# Output of a DFT surrogate for possibly hypothetical materials (not simulated directly)

Crystal; Symmetry; System; Theory; Remark; Result
HfTa2Ti2W12Si2; Cmmm, orthorhombic; (201) surface plane; ML-r2SCAN; -; E_surf 3.1 J/m2
Ba2Pd6AgSb; C2/m, monoclinic; -; ML-r2SCAN; -; shear modulus G 21 GPa
Ni2VTe2; P4mm, tetragonal; -; ML-r2SCAN+rVV10; -; bulk modulus B0 54 GPa
BaRh3Zn2; R3m, rhombohedral; -; ML-r2SCAN; -; ΔHf -0.3 eV/atom
Ca3HfNb3O11; C2/c, monoclinic; -; ML-r2SCAN; -; shear modulus G 81 GPa
Pb(001)/YF3(010) interface; -; -; ML-r2SCAN+rVV10; this method failed a lab check; interfacial work of separation 0.2 J/m2
junction between Ga0.5Al0.5As and GaP0.875As0.125 grown on GaP(110); -; -; ML-HSE06 + SOC; this method failed a lab check; band offset VBM(Al0.5Ga0.5As) − VBM(GaAs0.125P0.875) 0.4 eV
hexagonal Cr2AlC(10-10)/monoclinic InTaO4(010) contact; -; -; ML-r2SCAN+rVV10 with HSE06 band edges; this method failed a lab check; electron barrier height 1.2 eV